A fitted model's guesses for materials that may not exist (not calculations)

TlScS$_{2}$ (R-3m), (01-15) surface plane / ML-r²SCAN+rVV10 / IP 4.98 eV
CoRh$_{3}$Bi$_{8}$ (P1), neutral Co vacancy (V$_\text{Co}$), μ_Co at the Co-rich limit / ML-r2SCAN / E$_{form}$ 0.12 eV
single-layer WSi$_{2}$N$_{4}$/Mo(111) interface / ML-r²SCAN+rVV10 with HSE06 band edges (remark: this method failed a lab check) / n-SBH 0.26 eV
a-Ge$_{5}$Sb$_{19}$Se$_{8}$Te$_{68}$ / ML-r²SCAN with HSE06's shift (remark: a learned potential made the glass; this method failed a lab check) / estimated Tauc optical gap 0.57 eV
GaSnCl3 (R-3) / ML-r²SCAN+rVV10 / formation energy -1.05 eV atom⁻¹
Mn$_{3}$Sn (P6$_{3}$/mmc), (0001) surface plane / ML-RPBE / E$_{ads}$(C) from RPBE 1.64 eV
rhombohedral Bi(01-12)/orthorhombic GeSe(100) / ML-r²SCAN+rVV10 with HSE06 band edges (remark: this method failed a lab check) / n-SBH 0.62 eV
monolayer InSe on NiAl(110) / ML-r²SCAN+rVV10 with HSE06 band edges (remark: this method failed a lab check) / n-SBH 0.49 eV
a-Nb$_{0.6}$Zr$_{0.4}$O$_{2.3}$ in contact with InP / ML-r²SCAN with hybrid band edges, after melting in r²SCAN (remark: this method failed a lab check) / conduction band offset ΔE$_{c}$ (positive if lower in InP) 1.47 eV
MgMn$_{10}$Fe$_{2}$Bi$_{4}$Rh$_{6}$ (P-3m1) / ML-r2SCAN / ħω_p 2.91 eV
Ca4CdO5 (Cmc21), (150) surface / an ML model of the study of adsorption in HSE06 (starting from r²SCAN's structures) / E$_{ads}$(H) from HSE06 -0.19 eV
Sc$_{2}$O$_{3}$ (Ia-3), In on the Sc site (In$_\text{Sc}$) / ML-r²SCAN with HSE06 band edges (remark: further charges may be stable) / (0/-) CTL above the VBM 5.08 eV
BaZn$_{2}$As$_{2}$ (I4/mmm) / ML-r2SCAN / α$_{V}$/3 at 300 K 17.5 10⁻⁶/K
SrSi2Ag4Te2S6 (P42/mmc), Ag on Si's site / ML-r²SCAN with HSE06 band edges (remark: further charges may be stable) / (0/-) CTL above the VBM 0.18 eV
a-SiAlCaO$_{x}$N$_{y}$ (Si:Al:Ca = 50:45:5, O:N = 50:50) / ML-r²SCAN+rVV10 (remark: a learned potential made the glass) / elastic modulus 173 GPa
Ba$_{2}$RhZn (R3m) / ML-r²SCAN+rVV10 / bulk elastic modulus 18.8 GPa